Estimated by a model fitted to DFT

Task: estimate the estimated r²SCAN+rVV10 result for Pm-3m Ba3SnO(100) with a R-3c LaCuO3(01-12) overlayer.
Answer: interfacial work of separation 4.28 J m-2

Task: estimate the estimated r²SCAN+rVV10 result for P63/mmc Ti2InN(0001) on P63/mmc K3Bi(10-10) (remark: this method failed a lab check: work of separation).
Answer: interfacial work of separation 1.08 J m-2

Q: What does estimated r²SCAN+rVV10 give for P2_1/c LaTaO4(100) with a P4/nmm TmOI(001) overlayer?
A: The interfacial work of separation is 0.38 J m-2.

Q: What does estimated r²SCAN+rVV10 give for P63mc CuI(10-10) on Fm-3m KI(100)?
A: The interfacial work of separation is 0.21 J m-2.

Task: estimate the estimated r²SCAN+rVV10 result for Cmcm HfSi2(010) with a Fd-3m LiGa(111) overlayer.
Answer: interfacial work of separation 1.91 J m-2

Q: What does estimated r²SCAN+rVV10 give for Fm-3m PbS(100) with a Pm-3m CoGa(110) overlayer (remark: this method failed a lab check: work of separation)?
A: The interfacial work of separation is 1.22 J m-2.

Q: What does estimated r²SCAN+rVV10 give for P-6m2 ZrTe(10-10) on C2/m BiS2(110) (remark: this method failed a lab check: work of separation)?
A: The interfacial work of separation is 0.34 J m-2.

Task: estimate the estimated r²SCAN+rVV10 result for Cmce LaOS(201) with an Imm2 Cu2SnTe3(010) overlayer (remark: this method failed a lab check: work of separation).
Answer: interfacial work of separation 0.46 J m-2